formula & symmetry & case & method & remark & result \\
\hline
Os(0001)/ML PdSe2 contact & - & - & ML-r²SCAN+rVV10 with HSE06 band edges & this method failed a lab check & φBn 1.10 eV \\
Mo2InN & R3m & - & ML-r²SCAN & - & modulus of rigidity 88 GPa \\
rhenium diboride-type ReB2(11−20)–Rh(111) interface & - & - & ML-r²SCAN+rVV10 & this method failed a lab check & work of separation 5.40 J/m2 \\
Zr-Ni-In compound ZrNi6In & P6/mmm, No. 191 & - & ML-HSE06 & - & estimated bandgap 0.00 eV \\
Rh(111) on In2O3(11−20) (corundum structure) & - & - & ML-r²SCAN+rVV10 with HSE06 band edges & - & φBn -0.15 eV \\
amorphous SiO2/HfO2 with an oxide layer of 75% Bi and 25% Ga & - & - & ML-r²SCAN & a learned potential made the glass; this method failed a lab check; the HfO2 is largely crystalline & threshold voltage shift -0.571 V \\
SrHf0.75Zr0.25O3/LaGaO3 heterojunction on a (001) LaAl0.25Sc0.75O3 substrate & - & - & an ML model of a dielectric-dependent hybrid+SOC & this method failed a lab check & CBM of LaGaO3 relative to SrZr0.25Hf0.75O3 -0.27 eV \\
Fe-Co-Pd compound FeCoPd4 & P4/mmm, No. 123 & - & ML-r²SCAN & - & bare plasma frequency ωpl 6.23 eV \\
Sc12Ir2PtSi & Fm-3 & - & ML-r²SCAN & - & heat of formation -0.64 eV per atom \\
sodium mercury tin bromide NaHgSnBr5 & Pmmn, No. 59 & - & ML-r²SCAN+rVV10 & - & estimated bandgap 1.72 eV \\
SiC(10−10) (4H type)–Os(0001) interface & - & - & ML-r²SCAN+rVV10 with HSE06 band edges & - & φBn 1.83 eV \\
Cs3KTe2Pb2O2 & P-1 & temperature: 300 & ML-r²SCAN & - & κL (avg., isotopically pure, 300 K, r2SCAN-BTE) 0.42 W/(m·K) \\
Ti2AuAg2Ge2Si2 & R-3m, No. 166 & - & ML-r²SCAN & - & estimated bandgap 0.00 eV \\
strontium bismuth titanium oxide SrBi2TiO6 & R3, No. 146 & - & ML-r²SCAN & - & static dielectric constant κ 39.6 \\
molybdenum germanide Mo3Ge & P4/nmm, No. 129 & - & ML-r²SCAN & - & bulk modulus 238 GPa \\
α-Mg3N2 & - & C_N & ML-HSE06 & further charges may be stable & (+1/0) donor level above the valence band 0.84 eV \\
monolayer MoTe2 on Fe(100) & - & - & ML-r²SCAN+rVV10 & - & unrelaxed work of separation W_sep 1.21 J/m2 \\
sodium cadmium bromide Na2CdBr4 & Cmmm, No. 65 & - & ML-r²SCAN & - & ε∞ (r2SCAN) 3.02 \\
Zr3In on O-terminated diamond(110) & - & - & ML-r²SCAN with HSE06 band edges & this method failed a lab check & φBn 3.42 eV \\
lithium lutetium oxide LiLuO2 & R32, No. 155 & (11-23) surface & ML-r²SCAN & - & specific surface energy 1.16 J/m2 \\
zircon-type YPO4(100)–TiAl(101) interface & - & - & ML-r²SCAN+rVV10 with HSE06 band edges & - & φBn 3.06 eV \\
LaLu0.75In0.25O3/SrSnO3 heterojunction on a (001) BaTiO3 substrate & - & - & an ML model of a dielectric-dependent hybrid+SOC & this method failed a lab check & CBM of SrSnO3 relative to LaIn0.25Lu0.75O3 -2.86 eV \\
BaSi on top of Ge(001) & - & - & ML-r²SCAN with HSE06 band edges & this method failed a lab check & φBn 0.47 eV \\
SI2O6 & C2/c, No. 15 & - & ML-r²SCAN+rVV10 & - & heat of formation -0.72 eV per atom \\
Ba3Mg2Ga2GeSe10 & P21, No. 4 & neutral V_Ga, at the Ga-rich extreme & ML-r²SCAN & - & E_form 3.71 eV \\
Hf & P63/mmc, No. 194 & dilute Ru impurity & ML-r²SCAN & - & heat of solution with respect to the pure elemental solute 0.50 eV \\
β-Ga0.5Al1.5O3/β-AlGaO3 heterojunction on a (001) β-Al0.25Ga1.75O3 substrate & - & - & an ML model of a dielectric-dependent hybrid+SOC & this method failed a lab check & CBM of β-AlGaO3 relative to β-Al1.5Ga0.5O3 -0.39 eV \\
Au alloyed with Tl (T = 500 K) & - & - & ML-r²SCAN & - & ΔG_seg at grain boundaries -0.40 eV \\
zinc tantalum sulfide ZnTa4S8 & P63/mmc, No. 194 & (0001) surface & ML-RPBE & - & H adsorption energy (RPBE) -0.43 eV \\
Ba3Ca3Cd14Pt8 & C2/m & (001) surface & ML-r²SCAN & - & WF 3.20 eV \\
amorphous Ge0.48Zn0.21Sn0.2Ga0.11O1.735 & - & - & ML-r²SCAN+rVV10 & a learned potential made the glass & elastic modulus 86 GPa \\
Pb0.5Ba0.5HfO3/Bi0.5In0.5GaO3 heterojunction on a (001) CaGeO3 substrate & - & - & an ML model of a dielectric-dependent hybrid+SOC & this method failed a lab check & VBM of Ba0.5Pb0.5HfO3 relative to In0.5Bi0.5GaO3 -0.19 eV \\